Surrogate-model predictions

1. Cmcm SrSn(010) on Pmc21 AlGaN2(010) [wurtzite (10-10)]: surrogate r2SCAN+rVV10 (remark: this method failed a lab check: work of separation) work of separation 1.57 J/m²
2. Fm-3m Pd (110) deposited on Pmmn Cu3Sn (100): surrogate r2SCAN+rVV10 work of separation 3.26 J/m²
3. I4/mcm Cr5B3 (101) deposited on I-42m Cu2HgGeS4 (001): surrogate r2SCAN+rVV10 (remark: this method failed a lab check: work of separation) work of separation 3.24 J/m²
4. I4_1md TaAs (103) deposited on I4/mcm W5Si3 (100): surrogate r2SCAN+rVV10 work of separation 2.3 J/m²